# Learned estimates of DFT results for materials that may not exist

| formula | functional | remark | electron Schottky barrier [eV] |
|---|---|---|---|
| HfGe–CdS(10-10) interface | ML-r2SCAN with HSE06 band edges | this method failed a lab check | 0.05 |
| YNi–GaSb(001) interface | ML-r2SCAN with HSE06 band edges | this method failed a lab check | 0.12 |
| PtGa2 on 4H-SiC(000-1) | ML-r2SCAN with HSE06 band edges | this method failed a lab check | 1.40 |
| Sn4As3–diamond(001) interface | ML-r2SCAN with HSE06 band edges | this method failed a lab check | 4.45 |